ML-HSE gives Ca7SrK8Br24 [Cmmm, no. 65] an electronic dipole polarizability of 85 Å³ per formula unit.
ML-r2SCAN+rVV10 predicts that amorphous Si0.62B0.22Ba0.16O0.61N0.75 (remark: a learned potential made the glass) has an avg. bond length of 2.003 Å.